Estimates for ideal, clean interfaces

Within surrogate r2SCAN+rVV10, Ca3AsN(100) (Pnma) with a Nb2Se3(10-1) (P21/m) overlayer (remark: this method failed a lab check: work of separation) is found to have an interface separation energy of 0.82 J/m².